Estimated by a model fitted to DFT

monoclinic HfO2, Mn on Hf's site next to P on Hf's site
functional: ML-predicted HSE06
remark: shallow levels aren't counted
+1/0 level, VBM-referenced: 1.65 eV

wurtzite GaN, empty Ga lattice site paired with the V_Ga defect at nearest-neighbour distance
functional: surrogate HSE06
remark: shallow levels aren't counted
ε(-2/-3) − E_V: 2.5 eV

rock-salt MgO, nearest-neighbour configuration of the Fe interstitial and C at a site normally held by Mg
functional: ML-predicted HSE06
energy gain upon C_Mg(-3) + Fe_i(0) → C_Mg–Fe_i(-3): 3.39 eV

4H-SiC, nearest-neighbour configuration of a single Mn interstitial and a single C vacancy
functional: surrogate HSE06
complex binding energy, v_C(+2) + Mn_i(+1) → v_C–Mn_i(+3): 1.02 eV

quartz-type GeO2, C-on-Ge substitution in the first coordination shell of a single N atom replacing O
functional: surrogate HSE06
remark: shallow levels aren't counted
transition level above valence band (+3/+2): 0.52 eV

α-quartz SiO2, P_Si-Si_O complex
functional: ML-predicted HSE06
energy released by the reaction P_Si(+1) + Si_O(-1) → P_Si–Si_O(0): 2.86 eV

zinc-blende GaAs (space group F-43m), Ga on As's site next to Mg on Ga's site
functional: estimated HSE06
stabilization energy of the pair in Ga_As(+1) + Mg_Ga(-1) + h⁺ → Ga_As–Mg_Ga(+1): 0.84 eV

Ge (space group Fd-3m), Hf migration by the interstitial mechanism, diamond-cubic, charge +1
functional: surrogate HSE06
migration barrier: 1.91 eV

monoclinic ZrO2 (space group P21/c), nearest-neighbour configuration of interstitial O and a single K interstitial
functional: estimated HSE06
complex binding energy for total charge +2: 0.02 eV

α-Al2O3, Li on Al's site next to a vacancy of O
functional: estimated HSE06
energy gain upon Li_Al(-2) + v_O(0) → Li_Al–v_O(-2): 0.24 eV

bixbyite Y2O3, first-neighbour pair formed by N at a site normally held by O and Se substituting for O
functional: estimated HSE06
pair binding energy (N_O(-1) + Se_O(0) → N_O–Se_O(-1)): 0.12 eV

Si-I, Cu_i defect and the N_i defect side by side
functional: ML-HSE06
defect-pair binding energy for Cu_i(+1) + N_i(+1) → Cu_i–N_i(+2): 0.27 eV

bixbyite In2O3, nearest-neighbor pair of an extra, interstitial N atom and Ag substituting for In
functional: ML-HSE06
binding energy (positive if they attract) (Ag_In(-1) + N_i(+2) → Ag_In–N_i(+1)): 2.54 eV

BN (space group F-43m), nearest-neighbor pair of a Si atom occupying a B site and Na substituting for B
functional: estimated HSE06
remark: shallow levels aren't counted
thermodynamic charge transition level (0/-1) from the valence band: 1.55 eV

HfZrO4 (space group Pc), Ti_Zr-Co_i pair, an ordered alloy
functional: ML-predicted HSE06
remark: shallow levels aren't counted
transition level above valence band (+4/+3): 0.79 eV

hexagonal La2O3, S on O's site next to interstitial H
functional: ML-HSE06
remark: shallow levels aren't counted
(+5/+3) level measured from the valence band maximum: 1.29 eV

2H-MoS2 (space group P63/mmc), substitutional Cl on the S site and In substituting for Mo side by side
functional: ML-predicted HSE06
remark: shallow levels aren't counted
transition level above valence band (0/-1): 0.01 eV

β-Si3N4, complex of substitutional Be on the Si sublattice and a V_Si vacancy
functional: surrogate HSE06
binding energy (positive if they attract) (between neutral defects): 1.79 eV

Si2N2O (space group Cmc21), first-neighbour pair formed by the C_N substitutional defect and Ge at a site normally held by Si
functional: surrogate HSE06
reaction energy gain for C_N(-1) + Ge_Si(-2) → C_N–Ge_Si(-3): -1.2 eV

wurtzite AlN, complex of a P_N substitution and a Mn atom at an interstitial site
functional: ML-HSE06
remark: shallow levels aren't counted
+1/0 level relative to the VBM: 3.47 eV

cubic InP (space group F-43m), complex of Ba in place of one In atom and a Se atom occupying a P site
functional: surrogate HSE06
remark: shallow levels aren't counted
thermodynamic charge transition level (+1/0) from the valence band: 0.01 eV